A machine-learned model estimated all of the following values to approximate the stated functional; they are not calculations or measurements. Some random noise has been added.

The defect-defect binding energy that ML-predicted HSE06 assigns to an interstitial Nb atom paired with substitutional Bi at nearest-neighbour distance in germanium (remark: all defects neutral) is 0.5 eV.
System: the nearest-neighbour pair of the Nb_Si substitutional defect and the P_Ge substitutional defect in SiGe, ordered as zinc blende (the real alloy is random) (remark: all defects neutral); functional: ML-predicted HSE06; pairwise binding energy: 1.13 eV.
For a vacant site bordered by one Bi and two P in substitutional positions in germanium (remark: all defects neutral), the total binding energy expected from ML-predicted HSE06 is about 4.7 eV.
Within ML-predicted HSE06, the total binding energy (fully separated minus clustered, neutral charge states throughout) for a complex of one vacancy and two Mg and one Bi on adjoining lattice sites in Si (Fd-3m) comes to 5.8 eV.
The entry for Sn on the Ge sublattice paired with the Si vacancy at nearest-neighbour distance in SiGe records the ML-predicted HSE06 association energy (energy released on pairing, with all species neutral) as 1.09 eV.
Note that the ML-predicted HSE06 defect binding energy (pair and separate parts all uncharged, positive means bound) for Ni substituting for Ge next to Ag at an interstitial site in SiGe, ordered as zinc blende (the real alloy is random) is 1.81 eV.
Using ML-predicted HSE06, we find that the vacancy-dopant cluster binding energy (amount by which the neutral cluster lies below all its isolated neutral parts) for the vacancy-centred C3MgV cluster in Si is 4.33 eV.
